Values estimated by a neural network (not simulated directly):

When orthorhombic LaY2GaO6 (lanthanum yttrium gallium oxide) (Cmc21, #36) is calculated with ML-r2SCAN meta-GGA, the hole mass is 2.60 m_e. When monoclinic Cd3Zn5Br16 (cadmium zinc bromide) (P2/m, #10) is calculated with ML-r²SCAN+rVV10, the hole mass is 3.3 m_e. When hexagonal Ho3LaKC2N7 (P-6, #174) is calculated with ML-r2SCAN meta-GGA, the hole mass is 1.92 m_e. We ran ML-r2SCAN meta-GGA on hexagonal HfMg7UN8 (hafnium magnesium uranium nitride) (P63cm, #185) and found that its hole mass is 2.89 m_e. We ran ML-r2SCAN meta-GGA on rhombohedral Sr3LaTa3O12 (strontium lanthanum tantalum oxide) (R3m, #160) and found that its hole mass is 3.7 m_e. We ran ML-r2SCAN meta-GGA on triclinic ZnCe2SeSN2 (P-1, #2) and found that its hole mass is 1.10 m_e. When orthorhombic Sc2TiSnO6 (scandium titanium tin oxide) (Ibca, #73) is calculated with ML-r²SCAN+rVV10, the hole mass is 1.72 m_e. We ran ML-r²SCAN+rVV10 on triclinic C10Ca8O5 (P-1, #2) and found that its hole mass is 3.12 m_e. We ran ML-r2SCAN meta-GGA on monoclinic Rb4CuF7 (rubidium copper fluoride) (C2/m, #12) and found that its hole mass is 20.5 m_e. We ran ML-r²SCAN+rVV10 on monoclinic CaZn3F8 (calcium zinc fluoride) (Cm, #8) and found that its hole mass is 3.9 m_e. We ran ML-r²SCAN, averaged at 300 K, over all directions on trigonal Tl3AgMo2O8 (thallium silver molybdenum oxide) (P-3m1, #164) and found that its mean hole mass is 4.6 mₑ. We ran ML-r2SCAN meta-GGA on hexagonal Be2Th2Ac2As3N3 (P63mc, #186) and found that its hole mass is 0.53 m_e. We ran ML-r²SCAN+rVV10 on monoclinic V2S9 (vanadium sulfide) (C2/c, #15) and found that its hole mass is 4.9 m_e. We ran ML-r²SCAN+rVV10 on monoclinic NdK2Sb2O7 (P21/c, #14) and found that its hole mass is 1.66 m_e. When orthorhombic TlAgNpS3 (thallium silver neptunium sulfide) (Cmcm, #63) is calculated with ML-r2SCAN meta-GGA, the hole mass is 2.03 m_e. When Tl2OsO4I2 (C2/m) is calculated with ML-r²SCAN+rVV10, the hole mass is 0.90 m_e. When CaGa2Br6 (P42/n) is calculated with ML-r²SCAN+rVV10, the hole mass is 3.9 m_e. We ran ML-r2SCAN meta-GGA on Be6BCl3F12 (R-3m) and found that its hole mass is 5.9 m_e. When monoclinic SnCF8 (P21/c, #14) is calculated with ML-r²SCAN+rVV10, the hole mass is 25.6 m_e. We ran ML-r2SCAN meta-GGA on BaBi2Al4O12 (I4/m) and found that its hole mass is 2.47 m_e. When monoclinic Hg10Cd5Zn6BeCa2S24 (C2/c, #15) is calculated with ML-r2SCAN meta-GGA, the hole mass is 1.34 m_e. We ran ML-r2SCAN meta-GGA on Cs2KOsO6 (P-421m) and found that its hole mass is 35 m_e. We ran ML-r²SCAN+rVV10 on B11H14Ag2I3OS2 (P-1) and found that its hole mass is 3.5 m_e. We ran ML-r2SCAN meta-GGA on ZrNbO4F (C2/m) and found that its hole mass is 3.9 m_e. We ran ML-r2SCAN meta-GGA on cubic Na4PbCu3F12 (sodium lead copper fluoride) (Im-3, #204) and found that its hole mass is 17.5 m_e. When TiW2O8 (C2/m) is calculated with ML-r2SCAN meta-GGA, the hole mass is 3.21 m_e. When rhombohedral Ti2TeSe3O16 (R3, #146) is calculated with ML-r2SCAN meta-GGA, the hole mass is 8.2 m_e. We ran ML-r²SCAN+rVV10 on rhombohedral KLi2ScBr6 (potassium lithium scandium bromide) (R-3, #148) and found that its hole mass is 2.82 m_e. When orthorhombic HfLiSbS4 (Imma, #74) is calculated with ML-r2SCAN meta-GGA, the hole mass is 0.48 m_e. We ran ML-r²SCAN+rVV10 on Sr3Ca9Sb4P4 (R-3) and found that its hole mass is 0.84 m_e. When monoclinic Li2MgPuSe4 (lithium magnesium plutonium selenide) (P2/m, #10) is calculated with ML-r²SCAN+rVV10, the hole mass is 1.20 m_e. When cubic Co2CdSe4 (cobalt cadmium selenide) (Fd-3m, #227) is calculated with ML-r2SCAN meta-GGA, the hole mass is 2.32 m_e.